Calculated results with some random noise added

Crystal	Symmetry	Case	Method	Remark	Result
monoclinic hafnium dioxide	-	Si_{Hf}–Ti_{Hf} pair	approximate HSE06	-	trap depth Ec − Et (-2/-1) 1.51 eV
wurtzite AlN	P63mc	Ca on Al's site next to a vacancy of Al	approximate HSE06	Ca_Al–v_Al(+2) can rearrange into a lower defect; the host may rearrange around Ca_Al–v_Al(+2); Ca_Al–v_Al(+1) can rearrange into a lower defect; the host may rearrange around Ca_Al–v_Al(+1); Ca_Al–v_Al can rearrange into a lower defect	trap depth Ec − Et (+1/+2) 5.07 eV
low quartz (silicon dioxide)	-	Sn_{Si}–Sn_{Si} pair	approximate HSE06	-	trap depth Ec − Et (-1/0) 2.32 eV
monoclinic ZrO2	P21/c	Mg on Zr's site next to Y on Zr's site	approximate HSE06	the host may rearrange around Mg_Zr–Y_Zr(+2); the host may rearrange around Mg_Zr–Y_Zr(+1)	trap depth Ec − Et (+1/+2) 4.55 eV
hexagonal boron nitride	-	Al_{B}–V_{B} pair	approximate HSE06	Al_B–v_B(-2) has rearranged away from the named sites; Al_B–v_B(-3) has rearranged away from the named sites; Al_B–v_B(-3) may not be converged	trap depth Ec − Et (-3/-2) 0.46 eV